crystal; symmetry; case; method; remark; (0/−1) CTL above the VBM [eV]
monoclinic YNbSe4; No. 15; Se vacancy (V_Se); ML-r2SCAN with HSE06 band edges; further charges may be stable; 1.18
stannite Cu2BeSnS4; -; F substituting for S (F_S); ML-DD-RSH-CAM; further charges may be stable; 1.10
tetragonal CuMg2GaS4; No. 121; N substituting for S (N_S); ML-HSE06; further charges may be stable; 1.03
tetragonal Sr2Mg2GeSi; No. 99; Ga substituting for Ge (Ga_Ge); ML-DD-RSH-CAM; further charges may be stable; 0.04
orthorhombic Sr2Sn; No. 62; Li substituting for Sr (Li_Sr); ML-HSE06; further charges may be stable; 0.00
Si2Se3S; Cm; F on S's site; ML-HSE06; further charges may be stable; 2.01
monoclinic barium metaphosphate; No. 15; N substituting for O (N_O); ML-DD-RSH-CAM; further charges may be stable; 4.18
Au3ScO6; P-1; C on O's site; ML-r2SCAN with HSE06 band edges; further charges may be stable; 1.68